Compound	Space group	System	Functional	Remark	Result
AlxGa1−xN (x = 0.375)–InxAl1−xN (x = 0.25) heterointerface, (0001) orientation, at the in-plane lattice constant of Al0.1875Ga0.8125N	-	-	ML-HSE06 + SOC	this method failed a lab check	conduction-band edge of In0.25Al0.75N above that of Al0.375Ga0.625N -0.39 eV
amorphous SiO2/HfO2 with an oxide layer of 75% Yb and 25% Sc	-	-	ML-r2SCAN meta-GGA	a learned potential made the glass; this method failed a lab check; the HfO2 is largely crystalline	gate threshold voltage shift -0.225 V
Mg(0001)/ML BiOI contact	-	-	ML-r²SCAN+rVV10	-	work per unit area to rigidly separate the interface 0.25 J m⁻²
InGaWO6	#65	-	ML-r2SCAN meta-GGA	-	effective hole mass 1.98 mₑ
platinum	#225	isolated Sb solute atom	ML-r2SCAN meta-GGA	-	solution energy relative to the elemental solute -0.57 eV
Ca4Ga2Al	#166	-	ML-r2SCAN meta-GGA	-	shear modulus μ 21.8 GPa
GaAs1−xSbx (x = 0.3125)–InAs heterointerface, (110) orientation, at the in-plane lattice constant of GaAs	-	-	ML-HSE06 + SOC	this method failed a lab check	conduction-band edge of InAs above that of GaAs0.6875Sb0.3125 -0.62 eV
4H-SiC–amorphous GeO1.71N0.19 interface	-	-	ML-r²SCAN with hybrid band edges	a learned potential made the glass; this method failed a lab check	conduction-band edge of Ge1O1.71N0.19 above that of 4H-SiC -0.15 eV
amorphous Ca2In2O5 on 4H-SiC	-	-	ML-r²SCAN with hybrid band edges	a learned potential made the glass; this method failed a lab check	conduction-band edge of Ca2In2O5 above that of 4H-SiC -1.78 eV
(130) ThHgMg surface	#63	-	ML-r²SCAN+rVV10	-	work function φ 3.65 eV
La2ZnNiO6	#12	-	ML-r2SCAN meta-GGA	-	ε(0) 26.8
ZrSiGeN4	#164	-	ML-r2SCAN meta-GGA	-	shear modulus μ 74 GPa